ML-r²SCAN gives MgRb$_4$Sb$_2$ (P2$_1$/c) a shear modulus of 6.0 GPa.
ML-r²SCAN predicts that Mn$_2$Na$_4$P$_4$S$_7$O$_7$ (Cc) has a shear modulus of 13.2 GPa.
ML-r²SCAN gives SnMgDy (I4/mmm) a shear modulus of 43.4 GPa.
ML-r2SCAN+rVV10 gives ZnB2S4 (I-4) a shear modulus of 56 GPa.
ML-r²SCAN predicts that RhLa$_6$Ba$_2$ (Fm-3m) has a shear modulus of 9.9 GPa.
ML-r²SCAN gives Ir$_7$Sr$_2$B$_6$ (P-42$_1$m) a shear modulus of 107 GPa.
ML-r²SCAN gives Sc2Rh3Al9 (C2/c) a shear modulus of 88 GPa.
ML-r²SCAN predicts that Sr2AlB3Pt2O12 (P-1) has a shear modulus of 62 GPa.
ML-r²SCAN gives PdPt$_2$Sb$_3$Ag$_{12}$Au$_{18}$ (P-3m1) a shear modulus of 22.8 GPa.
ML-r²SCAN predicts that CuNaRbF$_6$ (C2/m) has a shear modulus of 13.9 GPa.
ML-r2SCAN+rVV10 gives NiGeS3 (Amm2) a shear modulus of 15.8 GPa.
ML-r²SCAN gives LaPbO$_2$Cl (P2$_1$) a shear modulus of 21.0 GPa.